{"formula": "ScGe6C3N13", "sg": "R32", "case": "Ge vacancy", "xc": "ML-hybrid DFT (HSE06)", "remark": "further charges may be stable", "transition level above valence band (0/-1) [eV]": 2.09}
{"formula": "erbium oxyfluoride", "sg": "R-3m", "case": "missing fluorine atom (VF)", "xc": "ML-hybrid DFT (HSE06)", "remark": "further charges may be stable; 4f levels left out", "transition level above valence band (0/-1) [eV]": 5.88}
{"formula": "BaPbF6", "sg": "R-3", "case": "Se on F's site", "xc": "ML-hybrid DFT (HSE06)", "remark": "further charges may be stable", "transition level above valence band (0/-1) [eV]": 4.28}
{"formula": "barium trisulfide", "sg": "P-421m", "case": "phosphorus substitutional on sulfur (PS)", "xc": "ML-DD-RSH-CAM", "remark": "further charges may be stable", "transition level above valence band (0/-1) [eV]": 1.38}
{"formula": "ordered Mg0.4Cd0.2Zn0.4Te", "sg": "I-4m2", "case": "copper substitutional on magnesium (CuMg)", "xc": "ML-hybrid DFT (HSE06)", "remark": "further charges may be stable", "transition level above valence band (0/-1) [eV]": 0.45}
{"formula": "MgSi7N10", "sg": "Pc", "case": "native nitrogen interstitial (N_i)", "xc": "ML-hybrid DFT (HSE06)", "remark": "further charges may be stable", "transition level above valence band (0/-1) [eV]": 2.72}
{"formula": "holmium tantalate", "sg": "I41/amd", "case": "nickel substitutional on tantalum (NiTa)", "xc": "ML-hybrid DFT (HSE06)", "remark": "further charges may be stable; 4f levels left out", "transition level above valence band (0/-1) [eV]": 1.29}
{"formula": "gallium niobate", "sg": "C2/m", "case": "magnesium substitutional on gallium (MgGa)", "xc": "ML-r2SCAN with HSE06 band edges", "remark": "further charges may be stable", "transition level above valence band (0/-1) [eV]": 1.05}
{"formula": "ZrHTeCl", "sg": "R3m", "case": "missing zirconium atom (VZr)", "xc": "ML-r2SCAN+rVV10 with HSE06 band edges", "remark": "further charges may be stable", "transition level above valence band (0/-1) [eV]": 0.82}
{"formula": "TeSe", "sg": "P1", "case": "nitrogen substitutional on selenium (NSe)", "xc": "ML-hybrid DFT (HSE06)", "remark": "further charges may be stable", "transition level above valence band (0/-1) [eV]": 0.27}
{"formula": "SrBeS2", "sg": "I-42d", "case": "antisite sulfur on the beryllium sublattice (SBe)", "xc": "ML-r2SCAN+rVV10 with HSE06 band edges", "remark": "further charges may be stable", "transition level above valence band (0/-1) [eV]": 1.83}
{"formula": "Li2Te2O7", "sg": "P-1", "case": "hydrogen at an interstitial site (H_i)", "xc": "ML-hybrid DFT (HSE06)", "remark": "further charges may be stable", "transition level above valence band (0/-1) [eV]": 3.22}
{"formula": "Ca2AuSb", "sg": "Fm-3m", "case": "Al on Sb's site", "xc": "ML-r2SCAN+rVV10 with HSE06 band edges", "remark": "further charges may be stable", "transition level above valence band (0/-1) [eV]": 0.00}
{"formula": "BaSi6N8", "sg": "Imm2", "case": "carbon substitutional on nitrogen (CN)", "xc": "ML-hybrid DFT (HSE06)", "remark": "further charges may be stable", "transition level above valence band (0/-1) [eV]": 1.57}
{"formula": "ordered Mg0.5Zn0.5SnAs2", "sg": "I-4", "case": "silicon substitutional on arsenic (SiAs)", "xc": "ML-hybrid DFT (HSE06)", "remark": "further charges may be stable", "transition level above valence band (0/-1) [eV]": 0.20}
{"formula": "hafnium oxide", "sg": "P21/c", "case": "silicon substitutional on hafnium (SiHf)", "xc": "ML-hybrid DFT (HSE06)", "remark": "further charges may be stable", "transition level above valence band (0/-1) [eV]": 4.61}
{"formula": "AgMg2InS4", "sg": "I-42m", "case": "carbon substitutional on sulfur (CS)", "xc": "ML-hybrid DFT (HSE06)", "remark": "further charges may be stable", "transition level above valence band (0/-1) [eV]": 1.66}
{"formula": "Cd5Se4S", "sg": "Imm2", "case": "Se on Cd's site", "xc": "ML-r2SCAN+rVV10 with HSE06 band edges", "remark": "further charges may be stable", "transition level above valence band (0/-1) [eV]": 1.56}
{"formula": "SrCN2", "sg": "R-3m", "case": "O on N's site", "xc": "ML-hybrid DFT (HSE06)", "remark": "further charges may be stable", "transition level above valence band (0/-1) [eV]": 3.24}
{"formula": "La2MnZrS6", "sg": "P21/c", "case": "antisite lanthanum on the zirconium sublattice (LaZr)", "xc": "ML-r2SCAN with HSE06 band edges", "remark": "further charges may be stable", "transition level above valence band (0/-1) [eV]": 0.21}
{"formula": "Li2CrVO4", "sg": "C2/m", "case": "phosphorus substitutional on chromium (P_Cr)", "xc": "ML-r2SCAN with HSE06 band edges", "remark": "further charges may be stable", "transition level above valence band (0/-1) [eV]": 2.70}
{"formula": "MgCdSn2Sb4", "sg": "I-4", "case": "Li on Mg's site", "xc": "ML-r2SCAN+rVV10 with HSE06 band edges", "remark": "further charges may be stable", "transition level above valence band (0/-1) [eV]": 0.01}
{"formula": "ZnRuNb2O8", "sg": "P2", "case": "antisite niobium on the ruthenium sublattice (NbRu)", "xc": "ML-r2SCAN with HSE06 band edges", "remark": "further charges may be stable", "transition level above valence band (0/-1) [eV]": 2.10}
{"formula": "CsDyS4", "sg": "P4/nbm", "case": "samarium substitutional on sulfur (SmS)", "xc": "ML-r2SCAN+rVV10 with HSE06 band edges", "remark": "further charges may be stable; 4f levels left out", "transition level above valence band (0/-1) [eV]": 1.20}